Crystal	Symmetry	Theory	Result
BaGa2SiSnO8	Pc	ML-DFT (r2SCAN)	shear modulus 37.8 GPa
Ga<sub>4</sub>CdAl<sub>2</sub>Mg<sub>2</sub>Te<sub>12</sub>	Cmce, no. 64	ML-r2SCAN+rVV10	hole mass 0.90 m_e